{"compound": "ordered Hf₀.₈₇₅Zr₀.₁₂₅O₂", "space_group": "P1̄", "system": "F-for-O substitution", "method": "ML-r²SCAN with HSE06 band edges", "remark": "further charges may be stable", "donor level (0/+1) above E_v [eV]": 4.99}
{"compound": "SrSiPbS₄", "space_group": "Cm", "method": "ML-r2SCAN meta-GGA", "average lattice thermal conductivity κ_L at 300 K without isotope scattering (Boltzmann transport equation, r2SCAN) [W/m·K]": 0.69}
{"compound": "SrCeCu₂O₄", "space_group": "P2/m", "method": "ML-r²SCAN+U and HSE06", "low-frequency dielectric constant": 12.0}
{"compound": "largely disordered Y₃Zr on an a-Al₂O₃ substrate", "method": "ML-r2SCAN meta-GGA", "remark": "a learned potential made the glass", "unrelaxed work of adhesion [J m-2]": 4.52}
{"compound": "C₇Ca₇N₂O₈Pr", "space_group": "P1̄", "method": "ML-r²SCAN+rVV10", "formation energy from the elements [eV/atom]": -2.04}
{"compound": "Ba0.5Pb0.5Hf0.25Sn0.75O3/Ba0.5Pb0.5SnO3 on GdScO3(001)", "method": "an ML model of a dielectric-dependent hybrid+SOC", "remark": "this method failed a lab check", "valence-band offset (first layer minus the second layer) [eV]": 0.16}
{"compound": "SrGa4S7", "space_group": "C2/c", "method": "ML-GW (G0W0 from r²SCAN)", "predicted band gap [eV]": 3.93}
{"compound": "MgAl2SiO6", "space_group": "Cmcm", "method": "ML-r2SCAN meta-GGA", "bulk modulus B [GPa]": 165}
{"compound": "Ti3Ta5C4", "space_group": "R3m", "method": "ML-r2SCAN meta-GGA", "remark": "without LO-TO splitting", "highest Γ-point phonon frequency [1/cm]": 698}
{"compound": "AlAsS₃", "space_group": "R3m", "method": "ML-HSE06 hybrid DFT", "predicted band gap [eV]": 1.86}
{"compound": "LaCu₂GaAl", "space_group": "I4̄m2", "system": "neutral vacancy on the Al sublattice, Al-rich", "method": "ML-r2SCAN meta-GGA", "formation enthalpy [eV]": 1.86}
{"compound": "Zn₂ScO₂(PO₄)", "space_group": "C2/c", "method": "ML-r2SCAN meta-GGA", "bulk modulus B [GPa]": 123}
{"compound": "Ru₁₅PdSb₁₆", "space_group": "Fm3̄m", "method": "ML-r2SCAN meta-GGA", "formation energy from the elements [eV/atom]": -0.13}
{"compound": "Y₃ZnAl₃Sn₂", "space_group": "P6̄2m", "method": "ML-r2SCAN meta-GGA", "ħω_p [eV]": 3.16}
{"compound": "C₂₈H₃₀N₄NiO₈", "space_group": "P1̄", "system": "O on the H site", "method": "ML-r²SCAN+rVV10 with HSE06 band edges", "remark": "further charges may be stable", "acceptor ionization energy (-1/0) [eV]": 2.50}
{"compound": "Co-Fe-B glass (24 at.% Fe and 22 at.% B, balance Co)", "method": "ML-r2SCAN meta-GGA", "remark": "a learned potential made the glass", "density (d) [g/cm³]": 7.99}
{"compound": "Sc₂Sb/BeTe(001) contact", "method": "ML-r2SCAN meta-GGA", "interface energy [J m-2]": -0.30}
{"compound": "Se-S-In glass (23 at.% S and 5 at.% In, balance Se)", "method": "ML-r²SCAN with HSE06's shift", "remark": "a learned potential made the glass; this method failed a lab check", "predicted Tauc optical gap [eV]": 1.49}
{"compound": "Ta", "space_group": "Im-3m", "system": "dilute Ga solute", "method": "ML-r2SCAN meta-GGA", "solution enthalpy referenced to the pure solute element [eV]": -0.40}
{"compound": "Li/ZnO(101̄0) contact", "method": "ML-r²SCAN with HSE06 band edges", "remark": "this method failed a lab check", "n-SBH [eV]": -0.40}
{"compound": "amorphous Si88Y12 oxynitride with 10% N", "method": "ML-r2SCAN meta-GGA", "remark": "a learned potential made the glass", "formation energy per atom (ΔE_f) [eV/atom]": -2.78}
{"compound": "CrZr on an a-SiO₂ substrate", "method": "ML-r2SCAN meta-GGA", "remark": "a learned potential made the glass", "unrelaxed work of adhesion [J m-2]": 2.64}
{"compound": "F-43m GaAs(110) on I41/amd YPO4(110)", "method": "ML-r²SCAN+rVV10", "remark": "this method failed a lab check", "work of interfacial separation [J m-2]": 0.54}
{"compound": "SrMoO4", "space_group": "I41/a", "method": "ML-HSE06 hybrid DFT", "electronic contribution to the dielectric constant": 3.37}